# A fitted model's guesses

Calculations on the junction between Al0.625Ga0.375As0.875P0.125 and In0.8125Al0.1875As0.9375P0.0625, (001) orientation, at the in-plane lattice constant of InP with ML-HSE06 with spin–orbit coupling (remark: this method failed a lab check) yield a valence-band offset (Al0.625Ga0.375As0.875P0.125 minus In0.8125Al0.1875As0.9375P0.0625) of -0.14 eV.
With ML-HSE06 with spin–orbit coupling, we obtain for the junction between InAlP (75% In) and HgCdS (56.25% Hg), (001) orientation, at the in-plane lattice constant of GaAs (remark: this method failed a lab check) a valence-band offset (In0.75Al0.25P minus Hg0.5625Cd0.4375S) of 0.28 eV.
Calculations on the junction between HgCdS (31.25% Hg) and HgZnS (37.5% Hg), (110) orientation, at the in-plane lattice constant of ZnSe0.5625Te0.4375 with ML-HSE06 with spin–orbit coupling (remark: this method failed a lab check) yield a valence-band offset (Hg0.3125Cd0.6875S minus Hg0.375Zn0.625S) of -0.15 eV.
With ML-HSE06 with spin–orbit coupling, we obtain for the junction between AlSb and Al0.8125Ga0.1875As0.8125Sb0.1875, (110) orientation, at the in-plane lattice constant of GaSb (remark: this method failed a lab check) a valence-band offset (AlSb minus Al0.8125Ga0.1875As0.8125Sb0.1875) of 0.23 eV.
Calculations on the junction between In0.375Al0.1875Ga0.4375As and In0.5Al0.5As0.0625Sb0.9375, (001) orientation, at the in-plane lattice constant of GaSb with ML-HSE06 with spin–orbit coupling (remark: this method failed a lab check) yield a valence-band offset (In0.375Al0.1875Ga0.4375As minus In0.5Al0.5As0.0625Sb0.9375) of -0.38 eV.
With ML-HSE06 with spin–orbit coupling, we obtain for the junction between InAlN (12.5% In) and AlGaN (50% Al), (10−10) orientation, at the in-plane lattice constant of Al0.1875Ga0.8125N (remark: this method failed a lab check) a valence-band offset (In0.125Al0.875N minus Al0.5Ga0.5N) of -0.16 eV.
With ML-HSE06 with spin–orbit coupling, we obtain for the junction between In0.1875Al0.3125Ga0.5Sb and MgSTe (56.25% Te), (001) orientation, at the in-plane lattice constant of Hg0.625Mg0.375Se (remark: this method failed a lab check) a valence-band offset (In0.1875Al0.3125Ga0.5Sb minus MgS0.4375Te0.5625) of 1.66 eV.
Calculations on the junction between In0.5Al0.5As0.0625P0.9375 and SiGe (34.375% Ge), (110) orientation, at the in-plane lattice constant of Si0.28125Ge0.71875 with ML-HSE06 with spin–orbit coupling (remark: this method failed a lab check) yield a valence-band offset (In0.5Al0.5As0.0625P0.9375 minus Si0.65625Ge0.34375) of -0.67 eV.
Calculations on the junction between InAsP (25% P) and In0.8125Al0.1875As0.125P0.875, (001) orientation, at the in-plane lattice constant of Al0.0625Ga0.9375As with ML-HSE06 with spin–orbit coupling (remark: this method failed a lab check) yield a valence-band offset (InAs0.75P0.25 minus In0.8125Al0.1875As0.125P0.875) of 0.58 eV.
Calculations on Al0.25Ga0.75As0.0625Sb0.9375/Al0.6875Ga0.3125Sb on AlSb(001) with ML-HSE06 with spin–orbit coupling (remark: this method failed a lab check) yield a valence-band offset (Al0.25Ga0.75As0.0625Sb0.9375 minus Al0.6875Ga0.3125Sb) of 0.22 eV.
With ML-HSE06 with spin–orbit coupling, we obtain for the junction between InAlAs (18.75% In) and AlAs, (001) orientation, at the in-plane lattice constant of InP (remark: this method failed a lab check) a valence-band offset (In0.1875Al0.8125As minus AlAs) of 0.05 eV.
With ML-HSE06 with spin–orbit coupling, we obtain for the junction between GaAs and AlAsSb (43.75% Sb), (001) orientation, at the in-plane lattice constant of GaAs (remark: this method failed a lab check) a valence-band offset (GaAs minus AlAs0.5625Sb0.4375) of -0.17 eV.
Calculations on the junction between ZnCdSe (18.75% Zn) and InGaAs (62.5% In), (001) orientation, at the in-plane lattice constant of InP with ML-HSE06 with spin–orbit coupling (remark: this method failed a lab check) yield a valence-band offset (Zn0.1875Cd0.8125Se minus In0.625Ga0.375As) of -0.77 eV.
With ML-HSE06 with spin–orbit coupling, we obtain for the junction between InAsP (93.75% P) and InAs0.125P0.3125Sb0.5625, (001) orientation, at the in-plane lattice constant of InP (remark: this method failed a lab check) a valence-band offset (InAs0.0625P0.9375 minus InAs0.125P0.3125Sb0.5625) of -1.07 eV.
With ML-HSE06 with spin–orbit coupling, we obtain for the junction between In0.1875Al0.8125As0.875Sb0.125 and AlAsP (6.25% P), (110) orientation, at the in-plane lattice constant of MgS (remark: this method failed a lab check) a valence-band offset (In0.1875Al0.8125As0.875Sb0.125 minus AlAs0.9375P0.0625) of 0.53 eV.
Calculations on In0.125Ga0.875As0.8125P0.1875/GaAs0.875P0.125 on GaAs(110) with ML-HSE06 with spin–orbit coupling (remark: this method failed a lab check) yield a valence-band offset (In0.125Ga0.875As0.8125P0.1875 minus GaAs0.875P0.125) of 0.00 eV.
With ML-HSE06 with spin–orbit coupling, we obtain for the junction between Al0.5Ga0.5As0.25Sb0.75 and InP, (001) orientation, at the in-plane lattice constant of Al0.5Ga0.5P (remark: this method failed a lab check) a valence-band offset (Al0.5Ga0.5As0.25Sb0.75 minus InP) of 1.07 eV.
With ML-HSE06 with spin–orbit coupling, we obtain for Cd0.625Mg0.375Se0.875Te0.125/In0.5Al0.5P0.5Sb0.5 on InAs0.1875P0.8125(001) (remark: this method failed a lab check) a valence-band offset (Cd0.625Mg0.375Se0.875Te0.125 minus In0.5Al0.5P0.5Sb0.5) of -1.00 eV.
Calculations on the junction between AlGaAs (43.75% Al) and SiGe (37.5% Ge), (001) orientation, at the in-plane lattice constant of GaAs with ML-HSE06 with spin–orbit coupling (remark: this method failed a lab check) yield a valence-band offset (Al0.4375Ga0.5625As minus Si0.625Ge0.375) of -0.38 eV.
With ML-HSE06 with spin–orbit coupling, we obtain for the junction between Sn and Si0.8125Ge0.0625Sn0.125, (001) orientation, at the in-plane lattice constant of Ge (remark: this method failed a lab check) a valence-band offset (Sn minus Si0.8125Ge0.0625Sn0.125) of 0.48 eV.
With ML-HSE06 with spin–orbit coupling, we obtain for the junction between InGaAs (50% In) and GaAs, (001) orientation, at the in-plane lattice constant of In0.25Al0.75As (remark: this method failed a lab check) a valence-band offset (In0.5Ga0.5As minus GaAs) of 0.00 eV.
With ML-HSE06 with spin–orbit coupling, we obtain for InAs/Al0.625Ga0.375As0.4375Sb0.5625 on GaSb(001) (remark: this method failed a lab check) a valence-band offset (InAs minus Al0.625Ga0.375As0.4375Sb0.5625) of -0.21 eV.
With ML-HSE06 with spin–orbit coupling, we obtain for Ge/Si0.8125Ge0.1875 on Si0.03Ge0.97(001) (remark: this method failed a lab check) a valence-band offset (Ge minus Si0.8125Ge0.1875) of 0.44 eV.
Calculations on the junction between Al0.0625Ga0.9375As0.5625Sb0.4375 and AlGaSb (12.5% Al), (001) orientation, at the in-plane lattice constant of InP with ML-HSE06 with spin–orbit coupling (remark: this method failed a lab check) yield a valence-band offset (Al0.0625Ga0.9375As0.5625Sb0.4375 minus Al0.125Ga0.875Sb) of -0.45 eV.
Calculations on GaN/Mg0.1875Cd0.25Zn0.5625O on AlN(10−10) with ML-HSE06 with spin–orbit coupling (remark: this method failed a lab check) yield a valence-band offset (GaN minus Mg0.1875Cd0.25Zn0.5625O) of -0.01 eV.
With ML-HSE06 with spin–orbit coupling, we obtain for InAs/In0.1875Ga0.8125As0.5Sb0.5 on In0.625Al0.375As(001) (remark: this method failed a lab check) a valence-band offset (InAs minus In0.1875Ga0.8125As0.5Sb0.5) of -0.29 eV.
Calculations on the junction between Al0.125Ga0.875As0.375Sb0.625 and InAsP (6.25% P), (001) orientation, at the in-plane lattice constant of InP with ML-HSE06 with spin–orbit coupling (remark: this method failed a lab check) yield a valence-band offset (Al0.125Ga0.875As0.375Sb0.625 minus InAs0.9375P0.0625) of 0.34 eV.
With ML-HSE06 with spin–orbit coupling, we obtain for In0.125Ga0.875Sb/Al0.125Ga0.875As0.1875Sb0.8125 on Al0.875Ga0.125Sb(001) (remark: this method failed a lab check) a valence-band offset (In0.125Ga0.875Sb minus Al0.125Ga0.875As0.1875Sb0.8125) of 0.06 eV.
With ML-HSE06 with spin–orbit coupling, we obtain for the junction between InGaSb (6.25% In) and InAlAs (56.25% In), (001) orientation, at the in-plane lattice constant of InP (remark: this method failed a lab check) a valence-band offset (In0.0625Ga0.9375Sb minus In0.5625Al0.4375As) of 1.13 eV.
Calculations on the junction between ZnCdSe (25% Zn) and InGaAs (62.5% In), (001) orientation, at the in-plane lattice constant of InP with ML-HSE06 with spin–orbit coupling (remark: this method failed a lab check) yield a valence-band offset (Zn0.25Cd0.75Se minus In0.625Ga0.375As) of -0.78 eV.
Calculations on the junction between In0.3125Al0.4375Ga0.25N and In0.1875Al0.3125Ga0.5N, (0001) orientation, at the in-plane lattice constant of In0.125Ga0.875N with ML-HSE06 with spin–orbit coupling (remark: this method failed a lab check) yield a valence-band offset (In0.3125Al0.4375Ga0.25N minus In0.1875Al0.3125Ga0.5N) of 0.08 eV.
With ML-HSE06 with spin–orbit coupling, we obtain for the junction between GaAsSb (31.25% Sb) and Zn0.6875Mg0.3125S0.5625Se0.4375, (001) orientation, at the in-plane lattice constant of GaAs (remark: this method failed a lab check) a valence-band offset (GaAs0.6875Sb0.3125 minus Zn0.6875Mg0.3125S0.5625Se0.4375) of 1.95 eV.